Re5PtB(013) surface (Cmcm) by ML-DFT (r2SCAN) → work function φ 5.07 eV